Formula; Functional; Valence offset (film less substrate) [eV]
R3m GeTe(11-20) on F-43m LiAlSi(100); ML-r2SCAN+rVV10 with HSE06 band edges; 0.15
PbSe (111) on K₂S₃ (110); ML-r2SCAN+rVV10 with HSE06 band edges; 0.77